# Learned estimates of DFT results for possibly hypothetical materials (not calculations)

At the ML-r2SCAN level, the Ti<sub>35</sub>V (20-21) surface (space group No. 187) shows a surface energy σ of 2.1 J/m².